Read every value below as a machine-learned estimate of what the stated method would give, not as a calculation or measurement. Some random noise has been added.

The segregation energy per dopant atom that ML-r²SCAN assigns to interstitial S at the Si(001) face beneath a layer of a-Al$_2$Hf$_2$O$_7$ (remark: an idealized interface; a learned potential made the glass) is -2.6 eV.
The ML-r²SCAN bulk-to-interface segregation energy for Sb occupying one Si site at the boundary between Si(001) and a film of NbCrN (relaxed from COD 1528599) (remark: an idealized interface) is -0.9 eV.
With the ML-r²SCAN functional, the segregation energy (negative when the best interface site is more stable than a site inside the semiconductor) for the Mn interstitial at the buried interface of Sb-covered Si(001) (remark: an idealized interface) works out to -0.51 eV.
For Mo at an interstitial site at the plane of contact between a-Si$_{0.9}$Ge$_{0.1}$O$_2$ and Si(001) (remark: an idealized interface; a learned potential made the glass), the segregation energy expected from ML-r²SCAN is -1.0 eV.
[ML-r²SCAN] The segregation energy (negative when the best interface site is more stable than a site inside the semiconductor) for interstitial Co in the interfacial region of Rh$_2$Si/Si(111) (remark: an idealized interface) is -2.6 eV.
The predicted interfacial segregation energy for interstitial Cr at the interface that Si(110) forms with Ru (hcp) (remark: an idealized interface), using ML-r²SCAN, is -2.36 eV.
Method: ML-r²SCAN; property: segregation energy per dopant atom; structure: the In/Si(110) interface with O at an interstitial site (remark: an idealized interface); value: -0.4 eV.
When an extra Ag atom between lattice sites placed at the Pd$_2$Ge-on-SiGe(001) interface (remark: an idealized interface) is treated with ML-r²SCAN, the best-site segregation energy (interface minus semiconductor interior) is -2.7 eV.
If ML-r²SCAN is used for one B atom in an interstitial position at the boundary between Si(110) and a film of Gd$_3$Si$_5$ (AlB2 type with ordered vacancies) (remark: an idealized interface), the resulting minimum segregation energy (interface minus semiconductor interior, at the most favourable site) is -4.7 eV.
Next is substitutional Al at the junction of BaSi and Si(001) (remark: an idealized interface), where ML-r²SCAN puts the segregation energy (dopant energy at the best interface site minus that inside the semiconductor) at about -0.86 eV.
For a single Hf interstitial where Gd meets SiGe(110) (remark: an idealized interface), we find the ML-r²SCAN bulk-to-interface segregation energy to be -4.0 eV.
ML-r²SCAN puts the segregation energy (negative when the best interface site is more stable than a site inside the semiconductor) for interstitial Pd where LaGe meets Si(110) (remark: an idealized interface) at about -2.26 eV.
For Mg substituting for Ge located at the Ge(001)/ScB$_2$ boundary (remark: an idealized interface), we find the ML-r²SCAN interfacial segregation energy (energy at the preferred interface site, taking the semiconductor interior as zero) to be about -1.70 eV.
Result for Ir (fcc) on Si(110) with Bi substituting for Si at the interface (remark: an idealized interface), ML-r²SCAN level, best-site segregation energy: -0.79 eV.
